ML estimates for possibly hypothetical materials (not calculations):

Task: estimate the ML-HSE06+SOC result for a GaAs/In0.25Al0.0625Ga0.6875As heterostructure, coherently strained to (110)-oriented GaAs (remark: this method failed a lab check).
Answer: E_c(In0.25Al0.0625Ga0.6875As) - E_c(GaAs) -0.1 eV

Task: estimate the ML-r2SCAN+U result for tetragonal Na3WF6 in I4/mmm, no. 139.
Answer: shear modulus of elasticity 19 GPa

Q: What does ML-HSE06 hybrid DFT give for a germanium-for-titanium substitution in orthorhombic TiO2 in Pbcn, no. 60 (remark: further charges may be stable)?
A: The (0/−1) acceptor level above the valence band is 4.0 eV.

Q: What does ML-HSE06 hybrid DFT give for rhombohedral Y2InGaBi2Sb2O14 in R3c, no. 161?
A: The electronic dielectric constant is 4.5.

Task: estimate the ML-r2SCAN+rVV10 result for La16OsCu15As32 in I-42m.
Answer: predicted band gap 0.0 eV

Task: estimate the ML-r2SCAN+rVV10 result for Mg2Zn3Ge3Te7S2 in P21/m.
Answer: hole effective mass m_p* 0.6 m0

Q: What does ML-r2SCAN+rVV10 give for monoclinic MgCdBe2Te4 in Pc, no. 7?
A: The r2SCAN-BTE orientationally averaged lattice thermal conductivity at 300 K in the isotopically pure limit is 7 W m⁻¹ K⁻¹.

Task: estimate the ML-r2SCAN+rVV10 result for monoclinic SrAgBiTe3 in P2_1/m, no. 11.
Answer: shear modulus of elasticity 17 GPa

Task: estimate the ML-HSE06 hybrid DFT result for triclinic Rb4U3AsO12 in P-1, no. 2.
Answer: predicted band gap 3.1 eV

Task: estimate the ML-r2SCAN+rVV10 with HSE06 band edges result for monolayer SnO on Sb(0001) (remark: this method failed a lab check).
Answer: electron Schottky barrier 1.9 eV

Task: estimate the ML model of the study of adsorption in HSE06 (starting from r2SCAN's structures) result for the (131) surface of Ti12Mn3CrC4 in C2/m.
Answer: HSE06-calculated nitrogen adsorption energy ΔE_N -3.1 eV

Q: What does ML-r2SCAN meta-GGA give for amorphous Au58Si42 oxide (remark: a learned potential made the glass)?
A: The ε(0) is 9.